These calculated values have been blurred a little, so none is exact.

If you need the E_bind for B(Si)⁻ + F(O)⁻ -> (B(Si)-F(O))²⁻ (> 0 is attractive) for a boron dopant on a silicon site neighboring a fluorine dopant on an oxygen site in Si2N2O (disilicon dinitride oxide) (Cmc2_1, #36) (remark: B_Si–F_O(-2) is lower with its parts further apart; the host may rearrange around B_Si–F_O(-2)), approximate DFT (r2SCAN) gives about -1.64 eV.
What does approximate r2SCAN+rVV10 with HSE06 band edges give for the p-type barrier height of WSi2 (001) on top of P (010) (remark: this method failed a lab check: a barrier's change between two metals on one substrate)? about 0.0 eV.
Approximate hybrid DFT (HSE06) E_bind for neutral defects (> 0 is attractive) for Ge on Zr's site next to a vacancy of O in monoclinic ZrO2 (P21/c): about 2.10 eV.
Note on an aluminum dopant on a zinc site neighboring a zinc vacancy in InGaZnO4 (indium gallium zinc oxide) (P2/m, #10, long-range-ordered alloy): E_bind for Al(Zn)⁺ + V(Zn)²⁻ -> (Al(Zn)-V(Zn))⁻ (> 0 is attractive) with approximate DFT (r2SCAN) is 1.1 eV.
Approximate hybrid DFT (HSE06) energy barrier for migration within the (0 0 1) plane for interstitial nitrogen (N(i)) diffusion in La2O3 (lanthanum sesquioxide) (P-3m1, #164, hexagonal, 3+ charge state): about 0.27 eV.
Result for phosphorus incorporated on the silicon site surrounded by 1 Ni, 2 Ge and 2 Si (plane 2, site 4) in sample 4 of Si0.5Ge0.5 contacted with amorphous Ni0.50(Si,Ge)0.50, approximate r2SCAN (Ansatz, on VASP's structure) level, change in electron Schottky barrier height: about -0.11 eV.
When a substitutional arsenic dopant neighboring a substitutional phosphorus dopant in diamond cubic elemental silicon (Fd-3m, #227) is treated with approximate hybrid DFT (HSE06), the E_bind for Fermi level at the valence band maximum (> 0 is attractive) is about -0.93 eV.
Result for SrS (100) on top of Sc2Te3 (001), approximate r2SCAN+rVV10 with HSE06 band edges level, conduction band step from Sc2Te3 to SrS: 0.95 eV.
Turning to Si migration by the interstitial mechanism in MoS2 (P63/mmc, bulk 2H, charge +2), the approximate DFT (r2SCAN) energy barrier for migration within the (0 0 1) plane amounts to 1.56 eV.
